# Approximate values from a learned model for known or invented materials (not first-principles results)

Q: What does ML-r²SCAN+rVV10 give for Sn(110) (I41/amd)/YGe(001) (Cmcm), fit 4 (remark: this method failed a lab check)?
A: The separation work is 1.48 J m⁻².

Task: estimate the ML-r²SCAN+rVV10 result for In2 Zn3 (P63/mmc).
Answer: predicted energy band gap 0.00 eV